This document contains no calculations or measurements, only machine-learned estimates of what each named method would give. Some random noise has been added.

Property: Eb (neutral pair from neutral constituents, > 0 is attractive); system: the (Ti_Si + W_Si) complex in 4H-SiC (P6_3mc); surrogate DFT-HSE06 value: 0.8 eV.
The surrogate DFT-r2SCAN segregation energy (dopant energy at the best interface site minus that inside the semiconductor) for Rh2Si on SiGe(001) with a substitutional selenium atom at the interface (remark: an idealized interface) is -2.17 eV.
The surrogate DFT-HSE06 functional places the pair binding energy (neutral pair from neutral constituents, isolated defects minus complex) for a complex of an aluminum self-interstitial and a cobalt-for-aluminum substitution in B3 AlAs at 1.58 eV.
Our surrogate DFT-HSE06 estimate of the capture energy (drop in energy on adding one neutral interstitial to the neutral cluster) for the Cr_i defect held at the Ge2V complex in diamond cubic silicon is about 3.1 eV.
Applied to Mg on Si's site next to interstitial Al in diamond cubic Si (Fd-3m), surrogate DFT-HSE06 gives the association energy for neutral pair from neutral constituents (positive if bound) as 2.24 eV.
For a system consisting of the Pd–Ru complex (Pd_W–Ru_W) in tungstenite (tungsten disulfide) (P63/mmc, no. 194), the surrogate DFT-HSE06 binding energy (positive if they attract) (between neutral defects) is 1.0 eV.
Modelling the In_Ge substitutional defect at the Ge(001) face beneath a layer of PtGe2 (remark: an idealized interface) with surrogate DFT-r2SCAN, one finds that the dopant segregation energy (best interface site relative to the semiconductor interior, negative if the interface is preferred) is -1.6 eV.
The entry for Ge incorporated on the Hf sublattice adjacent to Ge incorporated on the Si sublattice in hafnon (HfSiO4) records the surrogate DFT-HSE06 pair binding energy for neutral defects (isolated defects minus complex) as 0.5 eV.
For reference, the surrogate DFT-HSE06 Eb (> 0 is attractive) for neutral pair from neutral constituents for Al on In's site next to Fe on In's site in bixbyite In2O3 (Ia-3) is -0.5 eV.
Within the surrogate DFT-HSE06 approximation, the pairing energy (positive means attraction) for neutral defects for the Au-Zr pair (Au$_{\mathrm{Ge}}$–Zr$_{\mathrm{Ge}}$) in Ge takes the value about 1.1 eV.
For interstitial Hf neighboring interstitial Ni in zinc blende Si0.5Ge0.5 (F-43m, ordered alloy), the binding energy (positive if they attract) (between neutral defects) expected from surrogate DFT-HSE06 is 1.04 eV.
Here the dopant segregation energy (positive if the dopant prefers the semiconductor interior to every interface site) for an interstitial chromium atom in the interfacial region of ScNi2Ga/Si(001) (remark: an idealized interface) is given by surrogate DFT-r2SCAN as -1.8 eV.
The table lists the surrogate DFT-HSE06 complex binding energy for neutral defects (positive means attraction) for a vacancy of Cu next to Bi on Cu's site in Cu2O (Pn-3m) as about 2.09 eV.
In the surrogate DFT-HSE06 description of one cobalt atom in an interstitial position trapped by the vacancy-dopant cluster Se4V in diamond-cubic Ge (Fd-3m), the interstitial binding energy (relative to the existing neutral cluster and a distant neutral interstitial, positive if bound) is 1.1 eV.
With surrogate r2SCAN+rVV10, the film-substrate work of separation (including relaxation, with the impurity remaining on the surface where it is more stable) for the Sn(100)-on-SiC(11-20) (4H type) interface carrying 6.5e14 carbon atoms per square centimetre (remark: this method failed its lab check) is 1.8 J/m^2.
